Estimated by a model fitted to DFT

B2 ErMg(111) covered by CrB-type NiB(010)
functional: surrogate r2SCAN+rVV10
work of separation W_sep: 3 J/m^2

cubic ZnSe(111)B covered by tetragonal YB₄(100)
functional: surrogate r2SCAN+rVV10
remark: this method failed a lab check: work of separation
work of separation W_sep: 1.4 J/m^2

orthorhombic GeS(001) covered by cubic ScSe(100)
functional: surrogate r2SCAN+rVV10
remark: this method failed a lab check: work of separation
work of separation W_sep: 0.5 J/m^2

F-43m ScPtSb(110) on R-3m RbLaO2(10-14)
functional: surrogate r2SCAN+rVV10
work of separation W_sep: 0.8 J/m^2

R-3m Ti5Al2C3(0001) on I-42m Cu2HgSiTe4(103)
functional: surrogate r2SCAN+rVV10
remark: this method failed a lab check: work of separation
work of separation W_sep: 3 J/m^2

rhombohedral CuFeO₂(011̄2) covered by fcc Pd(111)
functional: surrogate r2SCAN+rVV10
remark: this method failed a lab check: work of separation
work of separation W_sep: 1.8 J/m^2

Cmc21 WP2(010) on P21/c Ba2TiO4(001)
functional: surrogate r2SCAN+rVV10
remark: this method failed a lab check: work of separation
work of separation W_sep: 0.6 J/m^2

P6/mmm MgB2(0001) on P42/mnm MgF2(101)
functional: surrogate r2SCAN+rVV10
remark: this method failed a lab check: work of separation
work of separation W_sep: 0.7 J/m^2

P42/nmc ZrO2(100) on R-3 ZnTiO3(10-14)
functional: surrogate r2SCAN+rVV10
work of separation W_sep: 2 J/m^2

hexagonal Zr(101̄1) covered by tetragonal WSi₂(001)
functional: surrogate r2SCAN+rVV10
work of separation W_sep: 4.2 J/m^2

CuAu(101)/TiN(001)
functional: surrogate r2SCAN+rVV10
remark: this method has passed no lab check, and failed one on pairs that react
work of separation W_sep: 1.6 J/m^2

Pt(001)/Ti-terminated TiB₂(0001)
functional: surrogate r2SCAN+rVV10
remark: this method has passed no lab check, and failed one on pairs that react
work of separation W_sep: 7.2 J/m^2

P-3m1 HfTe2(0001) on Pm-3m KMgF3(100)
functional: surrogate r2SCAN+rVV10
remark: this method failed a lab check: work of separation
work of separation W_sep: 0.2 J/m^2

Ce(111)/rutile-type GeO₂(110)
functional: surrogate r2SCAN+rVV10
remark: this method failed a lab check: a work of adhesion's change between two substrates
work of separation W_sep: 2.6 J/m^2

cubic NiAl(111) covered by cubic ZrB₁₂(111)
functional: surrogate r2SCAN+rVV10
work of separation W_sep: 4.2 J/m^2

cubic ScSe(100) covered by C15 ZrW₂(100)
functional: surrogate r2SCAN+rVV10
work of separation W_sep: 2.8 J/m^2